Rough figures, taken from calculations and perturbed at random.

The approximate HSE06 + spin-orbit coupling valence-band offset (MgS₀.₁₈₇₅Se₀.₅₆₂₅Te₀.₂₅ minus Hg₀.₀₆₂₅Cd₀.₆₂₅Mg₀.₃₁₂₅Se) for the MgS₀.₁₈₇₅Se₀.₅₆₂₅Te₀.₂₅–Hg₀.₀₆₂₅Cd₀.₆₂₅Mg₀.₃₁₂₅Se heterointerface, (001) orientation, at the in-plane lattice constant of ZnTe is about -0.14 eV.
Q: What is the approximate HSE06 + spin-orbit coupling valence-band offset (GaAs minus In₀.₂₅Al₀.₀₆₂₅Ga₀.₆₈₇₅As) for the GaAs–In₀.₂₅Al₀.₀₆₂₅Ga₀.₆₈₇₅As heterointerface, (001) orientation, at the in-plane lattice constant of GaAs? A: about 0.02 eV.
What does approximate HSE06 + spin-orbit coupling give for the valence-band offset (Si₀.₄₃₇₅Ge₀.₅₆₂₅ minus Si₀.₂₈₁₂₅Ge₀.₅₉₃₇₅Sn₀.₁₂₅) of the Si₁₋ₓGeₓ (x = 0.5625)–Si₀.₂₈₁₂₅Ge₀.₅₉₃₇₅Sn₀.₁₂₅ heterointerface, (110) orientation, at the in-plane lattice constant of Si₀.₂₅Ge₀.₇₅? -0.76 eV.
In this work, the valence-band offset (Hg₀.₃₇₅Mg₀.₆₂₅Te minus Cd₀.₆₈₇₅Mg₀.₃₁₂₅Te) for the HgₓMg₁₋ₓTe (x = 0.375)–CdₓMg₁₋ₓTe (x = 0.6875) heterointerface, (001) orientation, at the in-plane lattice constant of Hg₀.₃₇₅Mg₀.₆₂₅Te at the approximate HSE06 + spin-orbit coupling level is 0.12 eV.
The approximate HSE06 + spin-orbit coupling value of the valence-band offset (In₀.₅Al₀.₅Sb minus In₀.₁₈₇₅Al₀.₆₈₇₅Ga₀.₁₂₅Sb) for In0.5Al0.5Sb/In0.1875Al0.6875Ga0.125Sb on In0.5625Ga0.4375Sb(001) is about -0.05 eV.
For the GaAs–ZnₓMg₁₋ₓSe (x = 0.875) heterointerface, (110) orientation, at the in-plane lattice constant of GaAs, the valence-band offset (GaAs minus Zn₀.₈₇₅Mg₀.₁₂₅Se) at the approximate HSE06 + spin-orbit coupling level of theory is 0.9 eV.
Approximate HSE06 + spin-orbit coupling valence-band offset (In₀.₆₈₇₅Al₀.₁₈₇₅Ga₀.₁₂₅As minus Hg₀.₄₃₇₅Cd₀.₀₆₂₅Mg₀.₅S₀.₈₁₂₅Se₀.₁₂₅Te₀.₀₆₂₅) for the In₀.₆₈₇₅Al₀.₁₈₇₅Ga₀.₁₂₅As–Hg₀.₄₃₇₅Cd₀.₀₆₂₅Mg₀.₅S₀.₈₁₂₅Se₀.₁₂₅Te₀.₀₆₂₅ heterointerface, (110) orientation, at the in-plane lattice constant of InP: 1.00 eV.
